Machine-learning estimates, not calculations

Crystal; Space group; System; Theory; Remark; Result
cuprite Cu2O; -; interstitial Sn diffusion, neutral; ML-estimated DFT-HSE06; -; migration barrier 0.65 eV
cubic Sc2O3; Ia-3; Fe on Sc's site next to Mg on Sc's site; ML-estimated DFT-HSE06; -; binding energy Eb for neutral pair from neutral constituents (positive means attraction) 0.7 eV
2H-WSe2; -; pair made of a Li-on-W substitution and a Se vacancy; estimated DFT-HSE06; shallow levels aren't counted; acceptor level (0/-1) above Ev 0.43 eV
wurtzite ZnO; P6_3mc, No. 186; pair made of a Ti-on-Zn substitution and C in an interstitial position; ML-DFT-HSE06; -; binding energy Eb for (Ti(Zn)–C(i))^{+2} formed from Ti(Zn)^{+2} + C(i)^{0} (positive means attraction) 0.39 eV
4H-SiC; -; interstitial Co diffusion, +2 charge state; ML-predicted DFT-r2SCAN; -; migration barrier 2.4 eV
La2O3; P-3m1; P migration by the interstitial mechanism, hexagonal, charge +1; ML-predicted DFT-r2SCAN; -; migration barrier 1.23 eV
hafnon (HfSiO4); -; pair made of a C-on-Si substitution and an O-on-Si antisite; ML-estimated DFT-HSE06; -; binding energy Eb for (C(Si)–O(Si))^{-6} formed from C(Si)^{-2} + O(Si)^{-4} (positive means attraction) -0.98 eV
wurtzite GaN; P6_3mc, No. 186; pair made of an Ag-on-Ga substitution and Ni in an interstitial position; surrogate DFT-HSE06; shallow levels aren't counted; double acceptor level (-1/-2) above Ev 2.93 eV
monoclinic ZnGaInO4; P2/m, No. 10; pair made of a Fe-on-In substitution and a Ge-on-Ga substitution, ordered alloy phase; ML-predicted DFT-HSE06; shallow levels aren't counted; double donor level (+2/+1) above Ev 0.05 eV
cubic InP; F-43m, No. 216; pair made of a C-on-In substitution and Cl in an interstitial position; ML-DFT-HSE06; -; binding energy Eb for (C(In)–Cl(i))^{0} formed from C(In)^{+1} + Cl(i)^{-1} (positive means attraction) 1.24 eV
CuAu-I ordered In0.5Ga0.5As; P-4m2, No. 115; pair made of a Cl-on-As substitution and a Ti-on-Ga substitution, ordered alloy phase; ML-predicted DFT-HSE06; shallow levels aren't counted; transition level (+3/+1) above Ev 0.14 eV
bixbyite In2O3; -; pair made of an As-on-In substitution and a Mg-on-In substitution; surrogate DFT-HSE06; -; binding energy Eb for Fermi level at the host's own trapped hole's level (positive means attraction) 0.06 eV
α-CaF2; -; pair made of a B-on-Ca substitution and a Na-on-Ca substitution; surrogate DFT-HSE06; -; binding energy Eb for (B(Ca)–Na(Ca))^{+1} formed from B(Ca)^{+1} + Na(Ca)^{0} (positive means attraction) 0.79 eV
zinc-blende AlAs; -; interstitial Si diffusion, neutral; ML-DFT-r2SCAN; -; migration barrier 0.98 eV
tetragonal ZrO2; -; interstitial Ag diffusion, neutral; estimated DFT-r2SCAN; -; migration barrier 1.47 eV
α-quartz GeO2; P3_121, No. 152; pair made of a S-on-O substitution and a Si-on-Ge substitution; surrogate DFT-HSE06; shallow levels aren't counted; donor level (+1/0) above Ev 1.75 eV
B1 MgO; -; pair made of an O-on-Mg antisite and a Sc-on-Mg substitution; ML-DFT-HSE06; -; binding energy Eb for (O(Mg)–Sc(Mg))^{0} formed from O(Mg)^{-1} + Sc(Mg)^{+1} (positive means attraction) 1.17 eV
ordered ferroelectric Hf0.5Zr0.5O2; -; interstitial Cu diffusion, +1 charge state; ML-predicted DFT-r2SCAN; -; migration barrier 1.17 eV
wurtzite AlN; -; diffusion of the Sr(Al)-V(Al) complex, -4 charge state; ML-DFT-HSE06; -; migration barrier 2.97 eV
diamond-cubic Ge; -; pair made of a substitutional N atom and Mn in an interstitial position; ML-predicted DFT-HSE06; shallow levels aren't counted; donor level (+1/0) above Ev 0.27 eV
zinc-blende GaP; -; interstitial Be diffusion, +2 charge state; ML-estimated DFT-HSE06; -; migration barrier 0.75 eV
cubic ZnTe; F-43m, No. 216; pair made of an Ag-on-Zn substitution and a Nb-on-Zn substitution; ML-estimated DFT-HSE06; -; binding energy Eb for (Ag(Zn)–Nb(Zn))^{0} formed from Ag(Zn)^{-1} + Nb(Zn)^{+1} (positive means attraction) 0.36 eV
diamond-cubic C; -; interstitial O diffusion, neutral; ML-estimated DFT-r2SCAN; -; migration barrier 4.05 eV
h-BN; -; pair made of F in an interstitial position and Na in an interstitial position; ML-predicted DFT-HSE06; -; binding energy Eb for (F(i)–Na(i))^{+2} formed from F(i)^{+1} + Na(i)^{+1} (positive means attraction) -0.64 eV